Surrogate-model predictions

* ZrS (001)/SrRuO<sub>3</sub> (010) stack: estimated r2SCAN+rVV10 work of interfacial separation 2.31 J m-2
* Pm-3m YAg(110) on R-3m RbSmO2(0001): estimated r2SCAN+rVV10 (remark: this method failed a lab check: work of separation) work of interfacial separation 0.29 J m-2
* K<sub>2</sub>PdCl<sub>4</sub> (001)/In<sub>2</sub>O<sub>3</sub> (100) stack: estimated r2SCAN+rVV10 work of interfacial separation 0.93 J m-2
* Rh(111) on TiO2(001) (anatase structure): estimated r2SCAN+rVV10 (remark: this method failed a lab check: a work of adhesion's change between two substrates) work of separation (WoS) 1.51 J m-2
* Pt (111)/RuB<sub>2</sub> (110): estimated r2SCAN+rVV10 (remark: this method has passed no lab check, and failed one on pairs that react) work of separation (WoS) 4.3 J m-2
* TmTl (110)/Ba<sub>4</sub>As<sub>2</sub>O (101) stack: estimated r2SCAN+rVV10 (remark: this method failed a lab check: work of separation) work of interfacial separation 1.09 J m-2
* P63/mmc V2AlC(0001) on Fm-3m La(111): estimated r2SCAN+rVV10 work of interfacial separation 3.16 J m-2
* TmAu (110)/PdGa (110) stack: estimated r2SCAN+rVV10 work of interfacial separation 2.86 J m-2
* MgI<sub>2</sub> (0001)/BaF<sub>2</sub> (111) stack: estimated r2SCAN+rVV10 work of interfacial separation 0.25 J m-2
* Pmmn Cu3Sn(100) on Fm-3m Cu(111): estimated r2SCAN+rVV10 work of interfacial separation 2.72 J m-2
* ZrTe<sub>5</sub> (010)/Ni<sub>3</sub>Sn<sub>4</sub> (20-1) stack: estimated r2SCAN+rVV10 work of interfacial separation 0.85 J m-2
* I4/mmm Sr4As2O(101) on R-3c GaF3(0001): estimated r2SCAN+rVV10 work of interfacial separation 2.33 J m-2
* TaSi<sub>2</sub> (10-10)/Mo<sub>3</sub>Al<sub>2</sub>C (110) stack: estimated r2SCAN+rVV10 work of interfacial separation 4.42 J m-2
* PdSi (011)/NiS (11-20) stack: estimated r2SCAN+rVV10 work of interfacial separation 1.76 J m-2
* CuZn (110)/quartz-type GeO<sub>2</sub> (0001): estimated r2SCAN+rVV10 (remark: this method failed a lab check: a work of adhesion's change between two substrates) work of separation (WoS) 0.4 J m-2
* PtIn<sub>2</sub> (111)/cubic C (111) stack: estimated r2SCAN+rVV10 (remark: this method failed a lab check: work of separation) work of interfacial separation 2.37 J m-2
* hexagonal NiSb(0001) on top of cubic Cs2PtCl6(110): estimated r2SCAN+rVV10 (remark: this method failed a lab check: work of separation) work of interfacial separation 1.04 J m-2
* R-3m B13C2(01-12) on Fm-3m Au(111): estimated r2SCAN+rVV10 work of interfacial separation 2.78 J m-2
* Pm-3m LaPd3(100) on Pm-3m YB6(111): estimated r2SCAN+rVV10 work of interfacial separation 2.61 J m-2
* P-6m2 MoP(10-11) on P6/mmm NbB2(10-11): estimated r2SCAN+rVV10 work of interfacial separation 4.18 J m-2
* CdAs<sub>2</sub> (100)/Ge (111) stack: estimated r2SCAN+rVV10 work of interfacial separation 1.19 J m-2
* GeAsSe (001)/BiOF (001) stack: estimated r2SCAN+rVV10 work of interfacial separation 0.31 J m-2
* Sr (001)/ReB<sub>2</sub> (11−20): estimated r2SCAN+rVV10 (remark: this method has passed no lab check, and failed one on pairs that react) work of separation (WoS) 2.33 J m-2
* Ga (010)/ScN (001): estimated r2SCAN+rVV10 (remark: this method failed its lab check) work of separation (WoS) 0.92 J m-2